Task: estimate the ML-r2SCAN+rVV10 result for tetragonal GaCaSiH in P$\bar{4}$m2, no. 115.
Answer: mean lattice thermal conductivity with one isotope of each element at 300 K by the Boltzmann equation in r2SCAN 7 W/(m K)